Estimated by a model fitted to DFT

[surrogate r2SCAN+rVV10] I4/mmm Ba4Sb2O(101) on P2/c InNbO4(010): interface separation energy = 1.2 J/m²
[surrogate r2SCAN+rVV10] Sr (111) on top of VN (001) (remark: this method has passed no lab check, and failed one on pairs that react): work of interfacial separation per unit area = 1.3 J/m²
[surrogate r2SCAN+rVV10] tetragonal Ta4N5 (001) on top of body-centered cubic Li (100): interface separation energy = 2.1 J/m²
[surrogate r2SCAN+rVV10] tetragonal Hf3Ge2 (110) on top of 4H SiC (11-20) (remark: this method failed a lab check: work of separation): interface separation energy = 3.4 J/m²
[surrogate r2SCAN+rVV10] trigonal Mg4Ta2O9 (0001) on top of cubic InAs (111)A: interface separation energy = 0.7 J/m²
[surrogate r2SCAN+rVV10] orthorhombic Pd7Se4 (010) on top of cubic TiNiSn (110) (remark: this method failed a lab check: work of separation): interface separation energy = 2.9 J/m²
[surrogate r2SCAN+rVV10] cubic TiN (100) on top of tetragonal TiAl (101): interface separation energy = 2 J/m²
[surrogate r2SCAN+rVV10] cubic Fe (100) on top of orthorhombic V3B4 (110): interface separation energy = 4.2 J/m²
[surrogate r2SCAN+rVV10] hexagonal LaCu2 (10-10) on top of cubic SrF2 (110) (remark: this method failed a lab check: work of separation): interface separation energy = 1 J/m²
[surrogate r2SCAN+rVV10] cubic TbHg (110) on top of orthorhombic Ca2Si (011) (remark: this method failed a lab check: work of separation): interface separation energy = 1.5 J/m²
[surrogate r2SCAN+rVV10] cubic CoAl (110) on top of orthorhombic YSi (001): interface separation energy = 2.7 J/m²
[surrogate r2SCAN+rVV10] tetragonal ZrH2 (101) on top of tetragonal KrF2 (112) (remark: this method failed a lab check: work of separation): interface separation energy = 5.6 J/m²